Estimated by a model fitted to DFT

Compound, Space group, Case, Theory, Remark, Result
ferroelectric orthorhombic HfO2, -, nearest-neighbour configuration of one Hf atom in an interstitial position and the H_i defect, estimated HSE06, shallow levels aren't counted, ε(0/-1) − E_V 4.85 eV
4H-SiC, P63mc, Co_i defect immediately neighbouring substitutional P on the C site, ML-estimated HSE06, shallow levels aren't counted, energy of the +1/0 transition above the valence band top 2.48 eV